Approximate values: calculated results with some random noise added.

The work of separation W_sep for a film of Re(0001) on TiO2(100) (rutile type) (remark: this method failed a lab check: a work of adhesion's change between two substrates), according to approximate r2SCAN+rVV10, is about 1.2 J/m².
Going by approximate r2SCAN+rVV10, the work of separation W_sep for R-3m CuInO2(01-12) on Fm-3m PbSe(110) should be 0.99 J/m².
In the approximate r2SCAN+rVV10 description of a film of Au(001) on orthorhombic perovskite-type YAlO3(010) (remark: this method failed a lab check: a work of adhesion's change between two substrates), the work of separation W_sep is about 1.68 J/m².
With the approximate r2SCAN+rVV10 functional, the work of separation W_sep for F-43m GaAs(110) on Fm-3m CrN(100) works out to 0.4 J/m².
According to approximate r2SCAN+rVV10, the work of separation W_sep for Ni(111) covered by Ru(0001) equals about 4.62 J/m².
The approximate r2SCAN+rVV10 work of separation W_sep for a film of AgMg(110) on MnP-type NiSi(210) is 2.9 J/m².
With the approximate r2SCAN+rVV10 functional, the work of separation W_sep for ScAlCO(01-12) covered by Rb2SnCl6(100) works out to 0.3 J/m².
Applied to P21/c Co2Al9(101) on Fd-3m Bi2Ru2O7(111), approximate r2SCAN+rVV10 gives the work of separation W_sep as 2.8 J/m².
Based on approximate r2SCAN+rVV10, the work of separation W_sep for AlInN2(010) [wurtzite (10-10)] covered by Mo2C(010) (remark: this method failed a lab check: work of separation) is estimated at about 3.07 J/m².
At the approximate r2SCAN+rVV10 level, the work of separation W_sep for P21/c ZnAs2(100) on P-3m1 Sm2O2Se(01-11) is 0.59 J/m².
